Estimated by a model fitted to DFT

Pnma LaRhO3(110) on Pm-3m SrMnO3(111) by surrogate r²SCAN+rVV10 → work of separation (WoS) 2.29 J m⁻²
CuAu (101) (P4/mmm) with a CoSi (100) (P213) overlayer by surrogate r²SCAN+rVV10 → work of separation (WoS) 2.85 J m⁻²
SrTa4O11 (10-12) (P6322) with a Ba4Ta2O9 (10-10) (P63/m) overlayer by surrogate r²SCAN+rVV10 → work of separation (WoS) 1.36 J m⁻²
Co (100) (Fm-3m) with a Ti5Te4 (100) (I4/m) overlayer by surrogate r²SCAN+rVV10 → work of separation (WoS) 2.02 J m⁻²
NiTe2 (0001) (P-3m1) with a Ti5Si4 (100) (P41212) overlayer by surrogate r²SCAN+rVV10 → work of separation (WoS) 2.06 J m⁻²
Lu (10-10) (P63/mmc) with a CoSi2 (110) (Fm-3m) overlayer by surrogate r²SCAN+rVV10 → work of separation (WoS) 3.66 J m⁻²
SrO2 (001) (I4/mmm) with a BaCu2S2 (101) (Pnma) overlayer by surrogate r²SCAN+rVV10 → work of separation (WoS) 0.42 J m⁻²
rock salt-type NaCl (001)/Sc (0001) interface by surrogate r²SCAN+rVV10 (remark: this method failed a lab check: a work of adhesion's change between two substrates) → interfacial cleavage energy 0.52 J m⁻²